Estimated by a model fitted to DFT

Within estimated r2SCAN+rVV10, the aluminum fluoride (101̄4) [R3̄c]/beryllium telluride (110) [F4̄3m] interface is found to have a work of separation of 0.8 J/m².